Au6 Cu5 Ni1 (space group Immm) by ML-r2SCAN meta-GGA → unscreened free-electron (Drude) plasma energy 6.98 eV
Ca1 Ga7 Te5 (space group Imm2) by ML-r2SCAN meta-GGA → unscreened free-electron (Drude) plasma energy 2.27 eV
Ba2Ni2Pt (space group Immm) by ML-r2SCAN meta-GGA → unscreened free-electron (Drude) plasma energy 2.69 eV
Ti9NbIn6Ir9W3 (space group R3) by ML-r2SCAN meta-GGA → unscreened free-electron (Drude) plasma energy 1.59 eV
Fe1 Pd4 Se5 (space group P4/mmm) by ML-r2SCAN meta-GGA → unscreened free-electron (Drude) plasma energy 2.52 eV
Au1 Ca1 In4 Mg2 (space group R-3m) by ML-r2SCAN meta-GGA → unscreened free-electron (Drude) plasma energy 5.61 eV
Ge1 Pd1 Sc1 (space group Pnma) by ML-r2SCAN meta-GGA → unscreened free-electron (Drude) plasma energy 3.50 eV
Al1 Pd2 V1 (space group P4/mmm) by ML-r2SCAN meta-GGA → unscreened free-electron (Drude) plasma energy 3.67 eV
Er11 Ge4 In6 (space group I4/mmm) by ML-r2SCAN meta-GGA → unscreened free-electron (Drude) plasma energy 1.72 eV
As4 La2 Pd3 Pt1 (space group P-4m2) by ML-r2SCAN meta-GGA → unscreened free-electron (Drude) plasma energy 3.83 eV
Ca3 In2 Y7 (space group R-3m) by ML-r2SCAN meta-GGA → unscreened free-electron (Drude) plasma energy 1.71 eV
Al5 Mg9 Pd4 Pt12 (space group Pmmm) by ML-r2SCAN meta-GGA → unscreened free-electron (Drude) plasma energy 4.46 eV